Calculated results with some random noise added

| Crystal | Symmetry | Case | Method | Remark | Result |
|---|---|---|---|---|---|
| ordered Hf₀.₅Zr₀.₅O₂ | Pc, no. 7 | Mg atom occupying a Hf lattice site neighboring a Ta atom occupying a Hf lattice site, an ordered alloy | approximate DFT-HSE06 | - | (0/−1) acceptor level above the valence band 1.04 eV |
| c-silicon | - | divacancy | approximate DFT-HSE06 | - | (−1/−2) double acceptor level above the valence band 0.53 eV |
| wurtzite aluminum nitride | P6₃mc, no. 186 | Be atom occupying an Al lattice site neighboring a Hf atom occupying an Al lattice site | approximate DFT-HSE06 | at or just beyond a band edge in HSE06 | (−1/−2) double acceptor level above the valence band 5.83 eV |
| cubic diamond (carbon) | - | Ge substitutional neighboring the C self-interstitial | approximate DFT-HSE06 | - | (+1/0) donor level above the valence band 0.67 eV |
| hexagonal lanthanum oxide | P3̄m1, no. 164 | O self-interstitial neighboring the O self-interstitial | approximate DFT-HSE06 | - | (+2/0) transition level above the valence band 0.72 eV |
| tetragonal tin monoxide | - | F atom occupying an O lattice site neighboring an O vacancy | approximate DFT-HSE06 | - | (+3/+1) transition level above the valence band 0.59 eV |
| ferroelectric orthorhombic hafnium oxide | - | Al atom occupying a Hf lattice site neighboring a Sr atom occupying a Hf lattice site | approximate DFT-HSE06 | the host may rearrange around Al_Hf–Sr_Hf(0); the host may rearrange around Al_Hf–Sr_Hf(-1) | (0/−1) acceptor level above the valence band 0.79 eV |
| ZrSiO4 | I41/amd | N on O's site | approximate DFT-HSE06 | the host may rearrange around N_O(+4) | (+4/+2) transition level above the valence band 1.42 eV |
| h-boron nitride | P6₃/mmc, no. 194 | C atom occupying a B lattice site neighboring antisite N on the B sublattice | approximate DFT-HSE06 | some electrons of C_B–N_B(-2) may be the host's own | (−1/−2) double acceptor level above the valence band 4.8 eV |
| β-gallium oxide | - | Be atom occupying a Ga lattice site neighboring a Li atom occupying a Ga lattice site | approximate DFT-HSE06 | - | (−2/−3) triple acceptor level above the valence band 2.58 eV |
| 4H-silicon carbide | - | Cl atom occupying a C lattice site neighboring a P atom occupying a C lattice site | approximate DFT-HSE06 | - | (0/−1) acceptor level above the valence band 3.1 eV |
| germanium-I | - | C substitutional neighboring a N substitutional | approximate DFT-HSE06 | - | (−2/−3) triple acceptor level above the valence band 0.36 eV |